Task: estimate the ML-r2SCAN+rVV10 result for Cs₆IBr₅ (C2/m) (remark: without LO-TO splitting).
Answer: highest phonon wavenumber at q = 0 (without LO–TO splitting) 118 cm^-1

Task: estimate the ML-r2SCAN+U result for nickel platinum oxide (NiPtO₃) (R3c) (remark: without LO-TO splitting).
Answer: highest phonon wavenumber at q = 0 (without LO–TO splitting) 674 cm^-1

Q: What does ML-r2SCAN give for KLiAsO₃F·H₂O (P2₁/c) (remark: without LO-TO splitting)?
A: The highest phonon wavenumber at q = 0 (without LO–TO splitting) is 3503 cm^-1.

Q: What does ML-r2SCAN give for gallium orthotantalate (Pnc2) (remark: without LO-TO splitting)?
A: The highest phonon wavenumber at q = 0 (without LO–TO splitting) is 861 cm^-1.

Task: estimate the ML-r2SCAN result for rubidium strontium tantalum oxide (RbSr₄Ta₃O₁₂) (P6₃mc) (remark: without LO-TO splitting).
Answer: highest phonon wavenumber at q = 0 (without LO–TO splitting) 860 cm^-1

Q: What does ML-r2SCAN+U give for sodium niobium iron oxide (NaNb₃FeO₉) (P2/m) (remark: without LO-TO splitting)?
A: The highest phonon wavenumber at q = 0 (without LO–TO splitting) is 870 cm^-1.

Q: What does ML-r2SCAN give for Ho₃InGa₂Te₆O₃ (P4nc) (remark: without LO-TO splitting)?
A: The highest phonon wavenumber at q = 0 (without LO–TO splitting) is 531 cm^-1.

Task: estimate the ML-r2SCAN result for TcAg2Zn (P-3m1) (remark: without LO-TO splitting).
Answer: highest phonon wavenumber at q = 0 (without LO–TO splitting) 238 cm^-1

Q: What does ML-r2SCAN+rVV10 give for barium arsenide (Ba₅As₄) (Cmce) (remark: without LO-TO splitting)?
A: The highest phonon wavenumber at q = 0 (without LO–TO splitting) is 203 cm^-1.

Task: estimate the ML-r2SCAN+U result for Na₄Mg₂CrSiO₈ (P1) (remark: without LO-TO splitting).
Answer: highest phonon wavenumber at q = 0 (without LO–TO splitting) 920 cm^-1

Task: estimate the ML-r2SCAN result for titanium molybdenum telluride (Ti₉Mo₄Te₃) (P6₃/mmc) (remark: without LO-TO splitting).
Answer: highest phonon wavenumber at q = 0 (without LO–TO splitting) 324 cm^-1

Q: What does ML-r2SCAN+U give for NiIn3O6 (P21/c) (remark: without LO-TO splitting)?
A: The highest phonon wavenumber at q = 0 (without LO–TO splitting) is 647 cm^-1.

Task: estimate the ML-r2SCAN+rVV10 result for INTeS₂ (C2/m) (remark: without LO-TO splitting).
Answer: highest phonon wavenumber at q = 0 (without LO–TO splitting) 1445 cm^-1

Q: What does ML-r2SCAN give for Fe7Co6 (P-6) (remark: without LO-TO splitting)?
A: The highest phonon wavenumber at q = 0 (without LO–TO splitting) is 303 cm^-1.

Task: estimate the ML-r2SCAN+rVV10 result for cesium zinc vanadium selenide (Cs₃ZnVSe₅) (C2/m) (remark: without LO-TO splitting).
Answer: highest phonon wavenumber at q = 0 (without LO–TO splitting) 377 cm^-1

Q: What does ML-r2SCANh give for cadmium orthovanadate (Cmce) (remark: without LO-TO splitting)?
A: The highest phonon wavenumber at q = 0 (without LO–TO splitting) is 916 cm^-1.

Task: estimate the ML-r2SCAN result for barium zinc vanadium oxide (BaZn₂V₂O₈) (R3̄) (remark: without LO-TO splitting).
Answer: highest phonon wavenumber at q = 0 (without LO–TO splitting) 921 cm^-1

Q: What does ML-r2SCAN give for Cs2Li2SiI4 (Pbam) (remark: without LO-TO splitting)?
A: The highest phonon wavenumber at q = 0 (without LO–TO splitting) is 445 cm^-1.

Q: What does ML-r2SCAN give for Mg21AlTeAs15 (P-1) (remark: without LO-TO splitting)?
A: The highest phonon wavenumber at q = 0 (without LO–TO splitting) is 352 cm^-1.

Q: What does ML-r2SCAN+rVV10 give for Na2Y2SeS5 (P2/m) (remark: without LO-TO splitting)?
A: The highest phonon wavenumber at q = 0 (without LO–TO splitting) is 375 cm^-1.

Task: estimate the ML-r2SCAN result for Pr2CrN3 (Immm) (remark: without LO-TO splitting).
Answer: highest phonon wavenumber at q = 0 (without LO–TO splitting) 614 cm^-1

Q: What does ML-r2SCAN give for Na4MoRuO7 (P2/m) (remark: without LO-TO splitting)?
A: The highest phonon wavenumber at q = 0 (without LO–TO splitting) is 801 cm^-1.

Task: estimate the ML-r2SCANh result for cobalt tin oxide (Co₂Sn₃O₈) (C2/m) (remark: without LO-TO splitting).
Answer: highest phonon wavenumber at q = 0 (without LO–TO splitting) 672 cm^-1

Task: estimate the ML-r2SCAN result for calcium metaantimonate (Amm2) (remark: without LO-TO splitting).
Answer: highest phonon wavenumber at q = 0 (without LO–TO splitting) 798 cm^-1